Estimated by a model fitted to DFT

When S on the C site adjacent to interstitial vanadium in 3C-CSi (F-43m, cubic) is calculated with ML-hybrid DFT (HSE06), the binding energy (positive if they attract) (S_C(+2) + vanadium_i(0) + e⁻ → S_C–vanadium_i(+1)) is 0.66 eV.
When a complex of N occupying one O site and In occupying one Mg site at nearest-neighbour separation in rock-salt MgO is calculated with estimated HSE06, the E_B (neutral) is 4.65 eV.
When Ti on In's site next to Ti on In's site in bixbyite In2O3 is calculated with ML-HSE06, the binding energy with the Fermi level at the host's own trapped hole's level is -0.25 eV.
We ran ML-estimated HSE06 on interstitial Be paired with K at an interstitial site at nearest-neighbour distance in α-quartz SiO2 (P3221) and found that its pair binding energy (Be_i(+2) + K_i(+1) → Be_i–K_i(+3)) is -1.49 eV.